Estimates for ideal, clean interfaces

ML-estimated r²SCAN+rVV10 gives orthorhombic IrGe(001)/bcc Li(110) a work of separation W_sep of 2.58 J m-2. ML-estimated r²SCAN+rVV10 predicts that P4/mmm MnPt(110) on Fm-3m RbBr(110) (remark: this method failed a lab check: work of separation) has a work of separation W_sep of 0.56 J m-2. ML-estimated r²SCAN+rVV10 predicts that tetragonal Ta₃B₂(111)/cubic HoTl(111) has a work of separation W_sep of 3.28 J m-2. ML-estimated r²SCAN+rVV10 gives I4/mcm Fe2B(211) on Cmcm Fe3Al2Si4(021) a work of separation W_sep of 3.86 J m-2.